# ML estimates for known or invented materials (not first-principles results)

- Be4Te3Se (P-4m2), Al on Be's site: ML-r2SCAN with HSE06 band edges (remark: further charges may be stable) ε(1+/0) − Ev 2.4 eV
- Bi2Ga4O9 (Pbam): ML-r2SCAN+rVV10 CBM effective mass 0.6 m0
- tetragonal Nb₂La₂O₅Se₂ (I4/mmm): ML-DFT-PBEsol incompressibility 111 GPa
- cubic ScN (scandium nitride) (Fm3̄m), Scᵢ migration, ion charge: 3, path: the easiest: ML-r2SCAN on a learned potential's paths barrier height for migration 1.4 eV